Approximate values from a learned model for known or invented materials (not simulated directly):

With ML-r2SCAN meta-GGA, we obtain for the (110) surface of Li4Ag2SbAsS8 (P1) an E_surf of 0.28 J m⁻². Calculations on TlNbO4(001) surface (#13) (from the bulk band edges) with ML-HSE06 hybrid DFT yield an ionisation energy of 8.02 eV. With ML-r2SCAN+rVV10, we obtain for Mg5P3H(0001) surface (#193) an ionisation energy of 3.94 eV. Calculations on a sodium-on-tellurium antisite in NaAlTe2 (#33) with ML-DD-RSH-CAM (remark: further charges may be stable) yield a (0/-1) acceptor level above the valence band of 2.64 eV. With ML-r2SCAN+rVV10 with HSE06 band edges, we obtain for the RbO(001)/AlNbO4(001) heterointerface a barrier height for holes going from the film to the substrate of 4.12 eV. With ML-HSE06 + spin-orbit coupling, we obtain for Si0.09375Sn0.90625/ZnSe on AlSb(001) (remark: this method failed a lab check) a barrier height for holes going from the first layer to the second layer of 1.10 eV. Calculations on Ca3CrNiMoO9 (#46) with ML-r2SCAN+U yield a shear modulus G of 75 GPa. With ML-r2SCAN+U, we obtain for Ti3Te5 (C2/m) (remark: without LO-TO splitting) a maximum zone-center phonon frequency (no LO-TO splitting) of 257 1/cm. With ML-r2SCAN+rVV10, we obtain for a film of Ru(0001) on NiGe(011) (remark: this method failed a lab check) an interfacial work of separation of 3.33 J m⁻². Calculations on a film of ZrTe2(0001) on InGaP2(100) [zincblende (110)] with ML-r2SCAN+rVV10 with HSE06 band edges (remark: this method failed a lab check) yield a Schottky barrier height for electrons of 1.34 eV. Calculations on LiBaFeO3 (Cmce) (at 300 K) with ML-r2SCAN+U yield a lattice thermal conductivity without isotope scattering of 2.66 W/m-K. With ML-r2SCAN meta-GGA, we obtain for a stack with a mixed oxide of lutetium (75%) and indium (25%) between amorphous SiO2 and amorphous HfO2 (remark: a learned potential made the glass; this method failed a lab check; the HfO2 is largely crystalline) a change in threshold voltage of -0.193 V. With ML-r2SCAN with HSE06 band edges, we obtain for N on S's site in Cd2ZnBeS4 (Pc) (remark: further charges may be stable) a (0/-1) acceptor level above the valence band of 0.64 eV. With ML-r2SCAN+rVV10, we obtain for the (100) surface of Ba2P7H (P21/m) (from the bulk band edges) an ionisation energy of 4.54 eV. Calculations on RbSr(CO3)Cl (#187) with ML-r2SCAN meta-GGA yield a static k value of 6.46. With ML-HSE06 hybrid DFT, we obtain for GdBi3O4Cl4 (#99) a predicted bandgap of 3.38 eV.